Values estimated by a neural network for real and hypothetical materials

| Crystal | Space group | Functional | Conduction-band effective mass [m0] |
|---|---|---|---|
| Na3NdCl6 | R3 | ML-r²SCAN+rVV10 | 8.1 |
| Na2PuS3 | P21/m | ML-r²SCAN+rVV10 | 10.9 |
| rhombohedral neodymium indium oxide | R3c, #161 | ML-r2SCAN meta-GGA | 0.40 |
| rhombohedral CrO$_{24}$P$_{6}$Sb$_{3}$ | R3, #146 | ML-r²SCAN+U | 0.78 |